Machine-learning estimates, not calculations

According to estimated r2SCAN+rVV10, Pd(001)/zircon-type ScPO$_4$(100) (remark: this method failed a lab check: a work of adhesion's change between two substrates) has a work of separation of 0.82 J/m^2.
At the estimated r2SCAN+rVV10 level, ZrH$_2$(112) on top of YB$_4$(001) shows a work of separation of 3.56 J/m^2.
According to estimated r2SCAN+rVV10, P-3m1 La2O2S(01-11) on I-42d AgAlS2(110) has a work of separation of 0.72 J/m^2.
According to estimated r2SCAN+rVV10, MoP(10$\bar{1}$0) on top of SrZnF$_4$(101) (remark: this method failed a lab check: work of separation) has a work of separation of 0.77 J/m^2.
According to estimated r2SCAN+rVV10, Sr(001)/SiO$_2$(111) (α-cristobalite type) (remark: this method failed a lab check: a work of adhesion's change between two substrates) has a work of separation of 1.43 J/m^2.
At the estimated r2SCAN+rVV10 level, P-3m1 ZrTe2(0001) on F-43m CdS(111)A (remark: this method failed a lab check: work of separation) shows a work of separation of 0.4 J/m^2.
At the estimated r2SCAN+rVV10 level, ScAl$_3$(100) on top of LaTe(100) shows a work of separation of 1.26 J/m^2.
According to estimated r2SCAN+rVV10, Au(001)/rock salt-type HfC(001) (remark: this method has passed no lab check, and failed one on pairs that react) has a work of separation of 1.99 J/m^2.
At the estimated r2SCAN+rVV10 level, MoO$_3$(100) on top of InGaSb$_2$(100) [zincblende (110)] shows a work of separation of 0.38 J/m^2.
At the estimated r2SCAN+rVV10 level, Pt$_2$Si(101) on top of KLuS$_2$(0001) (remark: this method failed a lab check: work of separation) shows a work of separation of 0.56 J/m^2.
According to estimated r2SCAN+rVV10, Zn(0001) on HfSiO4(100) (zircon structure) (remark: this method failed a lab check: a work of adhesion's change between two substrates) has a work of separation of 0.54 J/m^2.
At the estimated r2SCAN+rVV10 level, Im-3m V(110) on R-3 Ba2BiSbO6(10-14) (remark: this method failed a lab check: work of separation) shows a work of separation of 4.09 J/m^2.
At the estimated r2SCAN+rVV10 level, Nb$_4$O$_5$(100) on top of hexagonal CdS(11$\bar{2}$0) (remark: this method failed a lab check: work of separation) shows a work of separation of 1.78 J/m^2.
At the estimated r2SCAN+rVV10 level, Ru(0001) on top of Tl(10$\bar{1}$1) shows a work of separation of 2.35 J/m^2.
According to estimated r2SCAN+rVV10, NiTiO$_3$(0001) on top of SrMg$_2$Bi$_2$(0001) has a work of separation of 1.98 J/m^2.
At the estimated r2SCAN+rVV10 level, bcc W(100) on top of TbHg(110) shows a work of separation of 3.46 J/m^2.
At the estimated r2SCAN+rVV10 level, Fm-3m Al(111) on P-3m1 SnS2(0001) (remark: this method failed a lab check: work of separation) shows a work of separation of 1.5 J/m^2.
At the estimated r2SCAN+rVV10 level, Im-3m Fe(111) on Fm-3m ZrO2(110) (remark: this method failed a lab check: work of separation) shows a work of separation of 2.09 J/m^2.
According to estimated r2SCAN+rVV10, Pd$_4$S(110) on top of MgB$_4$(101) (remark: this method failed a lab check: work of separation) has a work of separation of 3.46 J/m^2.
At the estimated r2SCAN+rVV10 level, Cmcm TaB(010) on I41/amd ZrSiO4(100) (remark: this method failed a lab check: work of separation) shows a work of separation of 2.06 J/m^2.
According to estimated r2SCAN+rVV10, NbGa$_3$(101) on top of Zr$_5$Te$_4$(110) has a work of separation of 1.35 J/m^2.
According to estimated r2SCAN+rVV10, tetragonal GeO$_2$(110) on top of Ag$_2$GeO$_3$(010) has a work of separation of 1.28 J/m^2.
According to estimated r2SCAN+rVV10, CuS$_2$(100) on top of V$_2$AlC(0001) has a work of separation of 4.94 J/m^2.
According to estimated r2SCAN+rVV10, Nb$_3$Si$_2$(110) on top of Cu$_2$SnTe$_3$(010) has a work of separation of 2.48 J/m^2.